Crystal & Symmetry & System & Method & Result \\
\hline
Ca2Pd6Al & Fm-3m & (100) surface & ML-r2SCAN+rVV10 & surface energy 1.61 J/m² \\
(011)-oriented Co$_{2}$S$_{8}$Sn$_{2}$Tl$_{3}$Y$_{3}$ surface & P1 & from the bulk band edges & ML-DFT-HSE06 & ionization potential 5.01 eV \\